Surrogate-model predictions for possibly hypothetical materials

Crystal, Space group, System, Method, Remark, Result
TlBeBr3, "Pnma, no. 62", -, ML-r2SCAN+U+rVV10 and HSE06, -, high-frequency relative permittivity 3.76
Sc4Ga13IrPd, "F-43m, no. 216", -, ML-r2SCAN meta-GGA, -, unscreened plasma frequency 2.45 eV
Pd9CuAl2 (101) surface, "P4/mmm, no. 123", -, ML-r2SCAN meta-GGA, -, surface energy σ 1.67 J m⁻²
C2WF8, "C2/m, no. 12", -, ML-r2SCAN+U, -, elastic shear modulus 5.1 GPa
CdZn4O5 (100) surface, "Pmn21, no. 31", from the bulk band edges, ML-HSE06 hybrid DFT, -, ionization potential 6.71 eV
Mg4CdTe5, "P3m1, no. 156", Li substituting for Cd (LiCd), ML-r2SCAN+rVV10 with HSE06 band edges, further charges may be stable, (0/−) CTL above the VBM 0.40 eV
amorphous Zn43Ga31Sn26 oxide, -, -, ML-r2SCAN+rVV10, a learned potential made the glass, E 111 GPa
Mn2TiO6, "Pnnm, no. 58", -, ML-r2SCAN+U, -, ΔH_f -2.33 eV atom⁻¹
"GaZr/a-HfSiO4 interface, interfacial oxygen 7 nm⁻²", -, -, ML-r2SCAN meta-GGA, a learned potential made the glass, rigid work of separation 2.06 J m⁻²
Sb5In3 (31-3) surface, "C2/c, no. 15", -, ML-r2SCAN meta-GGA, -, surface energy σ 0.34 J m⁻²
K3NaRe2O9, "P63/mmc, no. 194", -, ML-r2SCAN meta-GGA, -, electron effective mass m* 4.2 m_0
LiScHf4Zr15O39, "P1, no. 1", -, ML-r2SCAN meta-GGA, -, estimated band gap E_g 1.22 eV